# A fitted model's guesses for materials that may not exist (not simulated directly)

## Ca3Al2N4 [C2/c], Si on Al's site, in the growth that favours it most
ML-r²SCAN with HSE06 band edges results
remark: further charges may be stable
formation energy for EF in the middle of the band gap: 0.18 eV

## SiGePb4S8 [P63/mmc], interstitial S, in the growth that favours it most
ML-r²SCAN+rVV10 with HSE06 band edges results
remark: further charges may be stable
formation energy for EF in the middle of the band gap: 0.95 eV